Machine-learning estimates:

Compound; Symmetry; Functional; Interband ε2 (3 eV)
PdBe; P-3m1; ML-r2SCAN; 8
Sc3Zn2Bi; Cmmm; ML-r2SCAN; 14
Hf3Co3Sb2N; P21; ML-r2SCAN; 15
ScAg8; I4/mmm; ML-r2SCAN; 6.3
Ba3Eu7Al2; R-3m; ML-r2SCAN; 6.1
La8InGe2; C2/m; ML-r2SCAN; 12
LaY2Al2InSb6; Pmmn; ML-r2SCAN+rVV10; 19
Zr2Ni2Ag; P4/mbm; ML-r2SCAN; 16